Calculated results with some random noise added

α-SnO in P4/nmm, Ga on Sn's site next to Y on Sn's site by approximate HSE06 -> (+2/0) transition level below the conduction band 0.54 eV
MgO, substitutional Ga impurity at the Mg site complexed with a substitutional N impurity at the O site (GaMg–NO) by approximate HSE06 -> (+2/+1) double donor level above the valence band 0.12 eV
4H-SiC in P63mc, B on C's site next to O on C's site by approximate HSE06 -> E<sub>b</sub> (isolated defects minus complex) for B<sub>C</sub> (q = -1) + O<sub>C</sub> (q = 0) → (B<sub>C</sub>-O<sub>C</sub>) (q = -1) 0.87 eV
α-quartz GeO<sub>2</sub>, Sn diffusing interstitially, doubly positive by approximate r2SCAN -> E<sub>m</sub> along [0 0 1] 0.02 eV
beta-Ga2O3 in C2/m, Si on Ga's site next to a vacancy of O by approximate HSE06 (remark: Si_Ga–v_O(+3) has rearranged away from the named sites) -> E<sub>b</sub> (isolated defects minus complex) for Si<sub>Ga</sub> (q = +1) + V<sub>O</sub> (q = +2) → (Si<sub>Ga</sub>-V<sub>O</sub>) (q = +3) 0.18 eV
zinc blende Si<sub>0.5</sub>Ge<sub>0.5</sub>, substitutional B impurity at the Ge site complexed with H in an interstitial position (B<sub>Ge</sub>–H<sub>i</sub>), alloy with ordered site occupancy by approximate HSE06 -> E<sub>b</sub> (isolated defects minus complex) for B<sub>Ge</sub> (q = -1) + H<sub>i</sub> (q = -1) → (B<sub>Ge</sub>-H<sub>i</sub>) (q = -2) -0.31 eV
Si<sub>2</sub>N<sub>2</sub>O in Cmc2<sub>1</sub>, substitutional F impurity at the O site complexed with H in an interstitial position (F<sub>O</sub>–H<sub>i</sub>) by approximate HSE06 -> E<sub>b</sub> (isolated defects minus complex) for Fermi energy at the valence band edge -1.03 eV
theta-Al<sub>2</sub>O<sub>3</sub>, Al vacancy (VAl) by approximate HSE06 (remark: v_Al(+2) can rearrange into a lower defect; the host may rearrange around v_Al(+2); the host may rearrange around v_Al(+1)) -> (+2/+1) double donor level below the conduction band 6.69 eV
wurtzite GaN in P63mc, Fe on Ga's site next to Mg on Ga's site by approximate HSE06 -> E<sub>b</sub> (isolated defects minus complex) for Fe<sub>Ga</sub> (q = 0) + Mg<sub>Ga</sub> (q = 0) → (Fe<sub>Ga</sub>-Mg<sub>Ga</sub>) (q = 0) 0.27 eV
zinc blende BAs, Ge diffusing interstitially, doubly positive by approximate r2SCAN (remark: In r2SCAN a form with the displaced host atom further from the guest, or the host further rearranged, lies up to 0.7 eV below the lowest compact form) -> energy barrier for three-dimensional migration 2.25 eV
ordered Hf<sub>0.5</sub>Zr<sub>0.5</sub>O<sub>2</sub> in Pc, substitutional La impurity at the Hf site complexed with a substitutional Sr impurity at the Hf site (LaHf–SrHf), alloy with ordered site occupancy by approximate HSE06 -> E<sub>b</sub> (isolated defects minus complex) for neutral pair from neutral constituents 0.67 eV
α-quartz SiO2 in P3221, Mg on Si's site next to interstitial Cu by approximate HSE06 (remark: Mg_Si–Cu_i(0) can rearrange into a lower defect; Mg_Si–Cu_i can rearrange into a lower defect; the host may rearrange around Mg_Si(0)) -> E<sub>b</sub> (isolated defects minus complex) for neutral pair from neutral constituents 8.22 eV
bixbyite In2O3 in Ia-3, Mg on In's site next to Zr on In's site by approximate HSE06 -> (+1/0) donor level above the valence band 0.18 eV
BN in F-43m, substitutional C impurity at the B site complexed with a N vacancy (CB–VN) by approximate HSE06 (remark: C_B–v_N can rearrange into a lower defect; v_N can rearrange into a lower defect) -> E<sub>b</sub> (isolated defects minus complex) for C<sub>B</sub> (q = +1) + V<sub>N</sub> (q = +1) → (C<sub>B</sub>-V<sub>N</sub>) (q = +2) -0.21 eV
o-HfO<sub>2</sub> in Pca2<sub>1</sub>, O self-interstitial complexed with an O self-interstitial (O<sub>i</sub>–O<sub>i</sub>) by approximate HSE06 -> E<sub>b</sub> (isolated defects minus complex) for O<sub>i</sub> (q = 0) + O<sub>i</sub> (q = 0) → (O<sub>i</sub>-O<sub>i</sub>) (q = 0) 0.53 eV
hexagonal La<sub>2</sub>O<sub>3</sub>, substitutional Al impurity at the La site complexed with an O vacancy (AlLa–VO) by approximate HSE06 -> E<sub>b</sub> (isolated defects minus complex) for Al<sub>La</sub> (q = 0) + V<sub>O</sub> (q = +2) → (Al<sub>La</sub>-V<sub>O</sub>) (q = +2) 0.24 eV
rutile TiO<sub>2</sub>, K diffusing interstitially, singly positive by approximate r2SCAN -> E<sub>m</sub> along [0 0 1] 1.34 eV
AlN, N vacancy complexed with H in an interstitial position (V<sub>N</sub>–H<sub>i</sub>) by approximate HSE06 (remark: the atom fills the vacancy) -> (+2/0) transition level above the valence band 3.13 eV
rhombohedral AlLaO<sub>3</sub> in R-3c, La vacancy complexed with H in an interstitial position (V<sub>La</sub>–H<sub>i</sub>) by approximate HSE06 (remark: the host may rearrange around v_La–H_i(0)) -> E<sub>b</sub> (isolated defects minus complex) for neutral pair from neutral constituents 6.46 eV
GaAs, substitutional Cu impurity at the Ga site complexed with a substitutional Te impurity at the As site (CuGa–TeAs) by approximate HSE06 -> E<sub>b</sub> (isolated defects minus complex) for neutral pair from neutral constituents 1.6 eV
rock salt ZrN, migration of the Pt<sub>Zr</sub>–V<sub>Zr</sub> pair by approximate r2SCAN -> energy barrier for three-dimensional migration 3.57 eV
molybdenite (MoS<sub>2</sub>) in P6<sub>3</sub>/mmc, substitutional F impurity at the S site complexed with a substitutional O impurity at the S site (FS–OS) by approximate HSE06 -> E<sub>b</sub> (isolated defects minus complex) for F<sub>S</sub> (q = -1) + O<sub>S</sub> (q = 0) → (F<sub>S</sub>-O<sub>S</sub>) (q = -1) 0.16 eV
zircon (ZrSiO<sub>4</sub>), substitutional La impurity at the Zr site complexed with a substitutional N impurity at the O site (LaZr–NO) by approximate HSE06 (remark: La_Zr–N_O(+5) may not be converged; La_Zr–N_O(+4) may not be converged; the host may rearrange around La_Zr–N_O(+4); the host may rearrange around La_Zr–N_O(+5)) -> (+5/+4) transition level above the valence band -0.12 eV
hafnon (HfSiO<sub>4</sub>), substitutional Al impurity at the Si site complexed with a substitutional N impurity at the O site (AlSi–NO) by approximate HSE06 (remark: Al_Si–N_O(+4) has rearranged away from the named sites) -> (+4/+3) transition level above the valence band 1.65 eV
WC-type TaN, migration of the P<sub>N</sub>–V<sub>N</sub> pair by approximate r2SCAN -> migration energy in the (0 0 1) plane 5.01 eV
Si, P at a substitutional site complexed with C in an interstitial position (P<sub>Si</sub>–C<sub>i</sub>) by approximate HSE06 -> (+1/0) donor level above the valence band 0.57 eV
2H-WS2 in P63/mmc, C on S's site next to a vacancy of W by approximate HSE06 -> E<sub>b</sub> (isolated defects minus complex) for C<sub>S</sub> (q = -1) + V<sub>W</sub> (q = -1) → (C<sub>S</sub>-V<sub>W</sub>) (q = -2) 0.42 eV
InGaZnO4 in P2/m, Si on Ga's site next to Sn on Ga's site, an ordered alloy by approximate HSE06 (remark: at or just beyond a band edge in HSE06) -> (+2/0) transition level above the valence band 3.17 eV
rutile SnO2 in P42/mnm, Al on Sn's site next to Zn on Sn's site by approximate HSE06 (remark: the host may rearrange around Al_Sn–Zn_Sn(-1)) -> E<sub>b</sub> (isolated defects minus complex) for Al<sub>Sn</sub> (q = -1) + Zn<sub>Sn</sub> (q = 0) → (Al<sub>Sn</sub>-Zn<sub>Sn</sub>) (q = -1) 1.26 eV
diamond-cubic Ge in Fd-3m, Si on Ge's site next to interstitial Li by approximate HSE06 -> E<sub>b</sub> (isolated defects minus complex) for neutral pair from neutral constituents -0.13 eV
β-Si<sub>3</sub>N<sub>4</sub> in P6<sub>3</sub>/m, substitutional Mg impurity at the Si site complexed with a Si-on-N antisite (MgSi–SiN) by approximate HSE06 -> E<sub>b</sub> (isolated defects minus complex) for Mg<sub>Si</sub> (q = -2) + Si<sub>N</sub> (q = +1) → (Mg<sub>Si</sub>-Si<sub>N</sub>) (q = -1) 0.16 eV
zinc blende ZnS, Sb diffusing interstitially, singly negative by approximate HSE06 (remark: In r2SCAN a form with the displaced host atom further from the guest, or the host further rearranged, lies up to 0.2 eV below the lowest compact form) -> energy barrier for three-dimensional migration 0.43 eV